a-O-C-H-Pd (18 at.% C, 8 at.% H and 6 at.% Pd, balance O, density 2.337 g/cm³); ML-r2SCAN+rVV10 (remark: a learned potential made the glass); formation energy: -1.20 eV/atom
amorphous titanium tantalum niobium oxide (Ta/(Ti+Ta+Nb) = 0.33, Nb/(Ti+Ta+Nb) = 0.19); ML-r2SCAN+rVV10 (remark: a learned potential made the glass); formation energy: -3.11 eV/atom
amorphous zinc indium tungsten oxide (In/(Zn+In+W) = 0.41, W/(Zn+In+W) = 0.04); ML-r2SCAN+rVV10 (remark: a learned potential made the glass); formation energy: -1.70 eV/atom
amorphous aluminum silicon titanium oxide (Si/(Al+Si+Ti) = 0.45, Ti/(Al+Si+Ti) = 0.08); ML-r2SCAN+rVV10 (remark: a learned potential made the glass); formation energy: -3.07 eV/atom
amorphous silicon boron aluminum oxide (B/(Si+B+Al) = 0.33, Al/(Si+B+Al) = 0.24); ML-r2SCAN+rVV10 (remark: a learned potential made the glass); formation energy: -2.86 eV/atom
amorphous gallium zinc silicon tin oxide (Zn/(Ga+Zn+Si+Sn) = 0.21, Si/(Ga+Zn+Si+Sn) = 0.15, Sn/(Ga+Zn+Si+Sn) = 0.08); ML-r2SCAN+rVV10 (remark: a learned potential made the glass); formation energy: -2.07 eV/atom
amorphous Al48Ni37Hf15 oxide; ML-r2SCAN+rVV10 (remark: a learned potential made the glass); formation energy: -2.89 eV/atom
amorphous In68Ga15Sn10Zn7 oxide; ML-r2SCAN+rVV10 (remark: a learned potential made the glass); formation energy: -1.80 eV/atom
a-SiBON (33.5 at.% Si, 3.3 at.% B, 45.5 at.% O and 17.7 at.% N); ML-r2SCAN+rVV10 (remark: a learned potential made the glass); formation energy: -2.30 eV/atom
amorphous silicon aluminum tantalum oxide (Al/(Si+Al+Ta) = 0.43, Ta/(Si+Al+Ta) = 0.12); ML-r2SCAN+rVV10 (remark: a learned potential made the glass); formation energy: -3.03 eV/atom
Co-Ta-Mo metallic glass (31 at.% Ta and 12 at.% Mo, balance Co); ML-DFT (r2SCAN) (remark: a learned potential made the glass); formation energy: 0.09 eV/atom
amorphous indium titanium silicon oxide (In$_{0.84}$Ti$_{0.08}$Si$_{0.08}$O$_{1.58}$); ML-r2SCAN+rVV10 (remark: a learned potential made the glass); formation energy: -2.03 eV/atom